{"formula": "tetragonal Ge₄AsSe₂I", "sg": "I-42m", "xc": "ML-r2SCAN+rVV10", "hole mass (in the ab plane) [m_e]": 0.34}